In place of calculations or measurements, all entries below give a machine-learned model's estimate of what the named method would yield. Some random noise has been added.

For the CuAu(101)/Li3PO4(110) junction incorporating an amount of Cl equivalent to 0.58 ML (remark: this method failed a lab check: a work of adhesion's change between two substrates), ML-r2SCAN+rVV10 gives the separation energy per unit area (after relaxation, impurity kept on the side that minimizes the energy) as 0.42 J m-2.
Estimated relaxed adhesion energy (work per area to split the interface, minimized over which surface keeps the impurity) for Cd(0001) on LaOBr(001) with C impurities at 8.7e14 cm⁻² where the two meet (remark: not checked against measurements) (ML-r²SCAN): 0.0 J m-2.
In ML-r²SCAN, the work of separation after relaxation associated with TaN-terminated Ta2N(11-21) covered first with 0.46 ML of Cl and then with TiN(001) (remark: not checked against measurements) is 0.4 J m-2.
For reference, the ML-r²SCAN relaxed interfacial work of separation for the interface between Co(0001) and Al-terminated V2AlC(0001) containing O at an areal density of 8.0 nm^-2 (remark: not checked against measurements) is 1.9 J m-2.
ML-r2SCAN+rVV10 puts the relaxed film-substrate work of separation for Sb(0001)/S-terminated Ti2SC(0001) with 1.9 atoms of B per square nanometre between film and substrate (remark: this method has passed no lab check, and failed one on pairs that react) at about 0.39 J m-2.
Here the interfacial work of separation for the Ir(111)/Pd2Si(0001) junction incorporating C impurities at 8.3e14 cm⁻² (remark: not checked against measurements) is given by ML-r²SCAN as 2.0 J m-2.
ML-r2SCAN+rVV10 film-substrate work of separation (including relaxation, with the impurity remaining on the surface where it is more stable) for Cr(110) bonded to C-terminated WC(0001) with an amount of Mn equivalent to 0.58 ML in between (remark: this method has passed no lab check, and failed one on pairs that react): 4.0 J m-2.
Next is the Ag(111)/B-terminated W2B(001) junction incorporating 11.9 S atoms per square nanometre (remark: this method has passed no lab check, and failed one on pairs that react), where ML-r2SCAN+rVV10 puts the relaxed work of separation at 0.9 J m-2.
Our ML-r²SCAN estimate of the work of adhesion (energy per area to part the interface into relaxed surfaces, leaving the impurity where the energy is lower) for a layer of Al(111) on a substrate of B-terminated ZrB2(0001) with C at a coverage of 3/4 ML sandwiched between them (remark: not checked against measurements) is 1.69 J m-2.
ML-r2SCAN+rVV10 predicts the relaxed separation work for the RuAl(110)/IrO2(110) interface after the addition of 10.0 atoms of H per square nanometre (remark: this method has passed no lab check, and failed one on pairs that react) to be 1.7 J m-2.
ML-r²SCAN | Ca(111) on C-terminated WC(0001) with O at 3.2 atoms per nm² trapped beneath the film (remark: not checked against measurements) | film-substrate work of separation (including relaxation, with the impurity remaining on the surface where it is more stable) | 3.3 J m-2
The ML-r²SCAN prediction for the relaxed separation work (lower of the values for leaving the impurity on the film or on the substrate) of the interface between Ca(111) and Al-terminated Ti2AlC(0001) containing 9.3 F atoms per square nanometre (remark: not checked against measurements) is about 0.9 J m-2.
Entry for Na(110) on baddeleyite-structured ZrO2(111) with N at a coverage of 1/2 ML trapped beneath the film (remark: this method failed a lab check: a work of adhesion's change between two substrates): ML-r2SCAN+rVV10 relaxed interfacial work of separation = 0.5 J m-2.
The entry for the TiN(001)/V2C(110) interface after the addition of Ti impurities at 4.6e14 cm⁻² (remark: this method has passed no lab check, and failed one on pairs that react) records the ML-r2SCAN+rVV10 interfacial work of separation as 2.8 J m-2.
